Estimated by a model fitted to DFT

[ML-predicted HSE06] HfO₂ (hafnium oxide) (space group Pca2₁, no. 29), Liᵢ–v_Hf pair: E_bind (energy released on pairing) for (v_Hf-Liᵢ) (q = -3) from v_Hf (q = -4) + Liᵢ (q = +1) = 3 eV
[estimated HSE06] 4H-SiC, Cuᵢ–P_Si pair: E_bind (energy released on pairing) for (P_Si-Cuᵢ) (q = +2) from P_Si (q = +1) + Cuᵢ (q = +1) = -0.42 eV